Estimated by a model fitted to DFT

ML-estimated r2SCAN+rVV10 predicts that Pm-3n Mo3Ge(100) on Pm-3m Ni3Ge(110) has a work per unit area to separate the interface into two free surfaces of 5.12 J/m^2. ML-estimated r2SCAN+rVV10 gives a film of P4/mmm NbRu (101) on Im$\bar{3}$m iron (100) a work per unit area to separate the interface into two free surfaces of 4.6 J/m^2. ML-estimated r2SCAN+rVV10 gives a film of I4/mmm CsAuCl$_{3}$ (112) on I$\bar{4}$2m copper zinc germanium sulfide (110) a work per unit area to separate the interface into two free surfaces of 0.58 J/m^2. ML-estimated r2SCAN+rVV10 predicts that a film of P2$_{1}$/m zirconium trisulfide (001) on P6$_{3}$mc gallium nitride (11$\bar{2}$0) has a work per unit area to separate the interface into two free surfaces of 0.35 J/m^2. ML-estimated r2SCAN+rVV10 gives a film of Pm$\bar{3}$m TiRe (100) on Fm$\bar{3}$m yttrium dihydride (111) a work per unit area to separate the interface into two free surfaces of 3.08 J/m^2. ML-estimated r2SCAN+rVV10 gives tin (100) on magnesium titanate (0001) (remark: this method failed a lab check: a work of adhesion's change between two substrates) a reversible work per unit area to separate the interface into two free surfaces of 0.56 J/m^2. ML-estimated r2SCAN+rVV10 predicts that R-3c GaF3(0001) on P42/mnm SnO2(100) has a work per unit area to separate the interface into two free surfaces of 1.2 J/m^2. ML-estimated r2SCAN+rVV10 predicts that a film of Fm$\bar{3}$m lithium sulfide (111) on P$\bar{3}$m1 magnesium iodide (0001) has a work per unit area to separate the interface into two free surfaces of 0.24 J/m^2. ML-estimated r2SCAN+rVV10 predicts that P41212 Ti5Si4(100) on Im-3m Fe(110) has a work per unit area to separate the interface into two free surfaces of 4.12 J/m^2. ML-estimated r2SCAN+rVV10 gives a film of Pm$\bar{3}$n Nb$_{3}$Au (110) on Cc copper germanium sulfide (010) (remark: this method failed a lab check: work of separation) a work per unit area to separate the interface into two free surfaces of 3.49 J/m^2. ML-estimated r2SCAN+rVV10 gives P63/mmc Pt2Si3(0001) on Cmcm Zr3AlN(001) a work per unit area to separate the interface into two free surfaces of 3.29 J/m^2. ML-estimated r2SCAN+rVV10 gives a film of I4/mmm TaNi$_{2}$ (110) on R$\bar{3}$m boron (10$\bar{1}$1) (remark: this method failed a lab check: work of separation) a work per unit area to separate the interface into two free surfaces of 4.76 J/m^2. ML-estimated r2SCAN+rVV10 gives a film of I4$_{1}$/amd tungsten monoboride (001) on P$\bar{3}$m1 platinum diselenide (0001) a work per unit area to separate the interface into two free surfaces of 1.17 J/m^2. ML-estimated r2SCAN+rVV10 gives P4/mmm MnPt(001) on Pm-3m HfRu(111) a work per unit area to separate the interface into two free surfaces of 4.2 J/m^2. ML-estimated r2SCAN+rVV10 gives a film of Cmc2$_{1}$ molybdenum diphosphide (111) on P$\bar{3}$m1 zirconium diselenide (0001) (remark: this method failed a lab check: work of separation) a work per unit area to separate the interface into two free surfaces of 0.45 J/m^2. ML-estimated r2SCAN+rVV10 predicts that Pm-3m ScPt3(111) on I-42d SiO2(101) (remark: this method failed a lab check: work of separation) has a work per unit area to separate the interface into two free surfaces of 2.28 J/m^2. ML-estimated r2SCAN+rVV10 gives a film of Pmmn ruthenium diboride (100) on P$\bar{3}$m1 SrMg$_{2}$Sb$_{2}$ (0001) (remark: this method failed a lab check: work of separation) a work per unit area to separate the interface into two free surfaces of 1.71 J/m^2. ML-estimated r2SCAN+rVV10 gives a film of P6$_{3}$/m Nb$_{3}$Se$_{4}$ (10$\bar{1}$0) on Fm$\bar{3}$m thorium mononitride (100) a work per unit area to separate the interface into two free surfaces of 1.53 J/m^2. ML-estimated r2SCAN+rVV10 gives a film of Pm$\bar{3}$m TiIr$_{3}$ (110) on I4/mmm Y$_{2}$BiO$_{2}$ (103) a work per unit area to separate the interface into two free surfaces of 2.23 J/m^2. ML-estimated r2SCAN+rVV10 gives a film of Fd$\bar{3}$m PrMg$_{2}$ (111) on P2$_{1}$/m Ir$_{4}$Si$_{5}$ (100) a work per unit area to separate the interface into two free surfaces of 3.02 J/m^2. ML-estimated r2SCAN+rVV10 predicts that a film of P6$_{3}$/mcm Sc$_{5}$Ge$_{3}$ (0001) on P$\bar{3}$m1 CaMg$_{2}$Sb$_{2}$ (0001) (remark: this method failed a lab check: work of separation) has a work per unit area to separate the interface into two free surfaces of 2.09 J/m^2. ML-estimated r2SCAN+rVV10 predicts that Fm-3m Na2O(110) on Cmcm AgCuS(010) has a work per unit area to separate the interface into two free surfaces of 0.62 J/m^2. ML-estimated r2SCAN+rVV10 predicts that a film of Cmcm zirconium monosilicide (010) on I4/mmm NbGa$_{3}$ (001) has a work per unit area to separate the interface into two free surfaces of 3.99 J/m^2. ML-estimated r2SCAN+rVV10 predicts that a film of F$\bar{4}$3m HfPdSn (110) on Pm$\bar{3}$m potassium magnesium hydride (110) has a work per unit area to separate the interface into two free surfaces of 1.72 J/m^2. ML-estimated r2SCAN+rVV10 predicts that I4/m Ti4O5(101) on R-3m NaHF2(01-12) (remark: this method failed a lab check: work of separation) has a work per unit area to separate the interface into two free surfaces of 1.14 J/m^2. ML-estimated r2SCAN+rVV10 predicts that P-6m2 WC(10-11) on P63/mmc Tc(0001) has a work per unit area to separate the interface into two free surfaces of 4.92 J/m^2. ML-estimated r2SCAN+rVV10 gives Pt$_{3}$Sn (111) on hafnium silicate (101) (remark: this method failed a lab check: a work of adhesion's change between two substrates) a reversible work per unit area to separate the interface into two free surfaces of 1.31 J/m^2. ML-estimated r2SCAN+rVV10 gives Pna21 ZnGeN2(010) on Pnma GeSe(001) a work per unit area to separate the interface into two free surfaces of 1.03 J/m^2. ML-estimated r2SCAN+rVV10 predicts that Im-3m Fe(100) on P63mc AlN(10-10) (remark: this method failed a lab check: work of separation) has a work per unit area to separate the interface into two free surfaces of 2.08 J/m^2. ML-estimated r2SCAN+rVV10 gives a film of F$\bar{4}$3m gallium nitride (110) on I4/mmm Ca$_{4}$P$_{2}$O (101) a work per unit area to separate the interface into two free surfaces of 1.37 J/m^2. ML-estimated r2SCAN+rVV10 predicts that a film of Pa$\bar{3}$ palladium diarsenide (110) on Pnma strontium zirconate (010) (remark: this method failed a lab check: work of separation) has a work per unit area to separate the interface into two free surfaces of 0.72 J/m^2. ML-estimated r2SCAN+rVV10 predicts that a film of Fm$\bar{3}$m lanthanum dihydride (111) on Pnma platinum silicide (100) has a work per unit area to separate the interface into two free surfaces of 2.71 J/m^2.